Surrogate-model predictions

compound & symmetry & case & method & remark & result \\
\hline
zinc-blende ZnS & - & Zn vacancy paired with a vanadium interstitial & ML-DFT-HSE06 & - & pair binding energy (positive if bound) for $\mathrm{V_{Zn}}$[-1] + $\mathrm{vanadium_{i}}$[+2] → ($\mathrm{V_{Zn}}$–$\mathrm{vanadium_{i}}$)[+1] 2.46 eV \\
diamond cubic Si & Fd-3m & Pd_Si-O_i pair & ML-HSE06 & shallow levels aren't counted & 0/-1 thermodynamic level (from VBM) 0.94 eV \\